Estimated by a model fitted to DFT

Q: What does ML-estimated r2SCAN+rVV10 give for a CdSe(111)A (F4̄3m)/GaSb(111)A (F4̄3m) junction?
A: The ideal work of separation is 0.94 J/m^2.

Q: What does ML-estimated r2SCAN+rVV10 give for P42/n Zr3Ge(100) on P4/mmm CoPt(001)?
A: The ideal work of separation is 4.53 J/m^2.

Q: What does ML-estimated r2SCAN+rVV10 give for a Si₂N₂O(110) (Cmc2₁)/AlGaN₂(100) (Pmc2₁) [wurtzite (11-20)] junction?
A: The ideal work of separation is 3.29 J/m^2.

Task: estimate the ML-estimated r2SCAN+rVV10 result for a ZrGe(001) (Pnma)/La(100) (Fm3̄m) junction.
Answer: ideal work of separation 2.31 J/m^2

Task: estimate the ML-estimated r2SCAN+rVV10 result for Fm-3m Pd(110) on P63/m Nb3Se4(11-20).
Answer: ideal work of separation 1.83 J/m^2

Task: estimate the ML-estimated r2SCAN+rVV10 result for a Li(100) (Im3̄m)/Nb₄N₅(100) (I4/m) junction.
Answer: ideal work of separation 2.54 J/m^2

Q: What does ML-estimated r2SCAN+rVV10 give for F-43m GaAs(111)B on R-3m KPrTe2(0001)?
A: The ideal work of separation is 0.55 J/m^2.

Q: What does ML-estimated r2SCAN+rVV10 give for a NbN(101̄1) (P6̄m2)/RbSmSe₂(0001) (R3̄m) junction (remark: this method failed a lab check: work of separation)?
A: The ideal work of separation is 0.4 J/m^2.

Task: estimate the ML-estimated r2SCAN+rVV10 result for an YPt₃(110) (Pm3̄m)/RuO₂(100) (P4₂/mnm) junction.
Answer: ideal work of separation 2.51 J/m^2

Task: estimate the ML-estimated r2SCAN+rVV10 result for Pbam Ru5Si3(100) on Fm-3m NaCl(100) (remark: this method failed a lab check: work of separation).
Answer: ideal work of separation 0.63 J/m^2

Task: estimate the ML-estimated r2SCAN+rVV10 result for a LuMg(110) (Pm3̄m)/TiRe(100) (Pm3̄m) junction.
Answer: ideal work of separation 4.46 J/m^2

Task: estimate the ML-estimated r2SCAN+rVV10 result for P4/mbm YB4(001) on Pnma IrSi(011).
Answer: ideal work of separation 3.05 J/m^2

Q: What does ML-estimated r2SCAN+rVV10 give for a Cu₃VS₄(100) (P4̄3m)/SrTiN₂(001) (P4/nmm) junction?
A: The ideal work of separation is 1.32 J/m^2.

Q: What does ML-estimated r2SCAN+rVV10 give for a ZrB₁₂(100) (Fm3̄m)/BaAg₅(112̄1) (P6/mmm) junction?
A: The ideal work of separation is 2.16 J/m^2.

Q: What does ML-estimated r2SCAN+rVV10 give for Pm-3m SrHg(111) on P63/mmc WSe2(0001) (remark: this method failed a lab check: work of separation)?
A: The ideal work of separation is 0.83 J/m^2.

Q: What does ML-estimated r2SCAN+rVV10 give for I4/mcm Pt3Ge(211) on P4/mmm NbIr(101)?
A: The ideal work of separation is 4.32 J/m^2.